Learned estimates of DFT results for materials that may not exist (not first-principles results).

We ran ML-r2SCAN on the monoclinic Y<sub>3</sub>In<sub>6</sub>IBr<sub>2</sub> (111) surface (space group Cm) and found that its E<sub>vac</sub> − E<sub>F</sub> is 3.72 eV.
We ran ML-r2SCAN on MnCu4 (space group I4/m) and found that its shear modulus of elasticity is 55 GPa.